## Co3O4 in I41/amd, (001) surface, from the bulk band edges
ML-HSE06 hybrid DFT results
IP: 6.63 eV

## Sr2GaNbO6 (10-1) in P21/c, from the bulk band edges
ML-r2SCAN meta-GGA results
IP: 6.83 eV

## Co2GeS4 (010) in Pmn21, from the bulk band edges
ML-HSE06 hybrid DFT results
IP: 6.49 eV

## TlLa5Se8 in C2/c, (041) surface, from the bulk band edges
ML-r²SCAN+rVV10 results
IP: 5.29 eV

## Tl2Au2Sb2Se6 (510) in C2/m, from the bulk band edges
ML-HSE06 hybrid DFT results
IP: 5.21 eV

## SiSe2 (110) in P21/c, from the bulk band edges
ML-HSE06 hybrid DFT results
IP: 6.70 eV

## Cd19Si19Te16 (201) in P4/mbm, from the bulk band edges
ML-r2SCAN meta-GGA results
IP: 4.81 eV

## Ba2BeSb2 (110) in Ibam, from the bulk band edges
ML-r²SCAN+rVV10 results
IP: 2.27 eV